| crystal | space group | system | method | result |
|---|---|---|---|---|
| YRhZn | P6̄2m, hexagonal | - | ML-r2SCAN meta-GGA | predicted electronic band gap 0.00 eV |
| Ba4ZnNi2O9 | P321 | (0001) surface | ML-r2SCAN+U | surface energy γ 0.91 J m⁻² |
| HgBeTe2 | P-4m2 | Te migration by the interstitial mechanism, path: the easiest | ML-HSE06 on a learned potential's paths | E_m 0.18 eV |
| bcc tantalum metal | - | Cu as a dilute alloying solute | ML-r2SCAN meta-GGA | heat of solution ΔH_sol from the pure element 0.69 eV |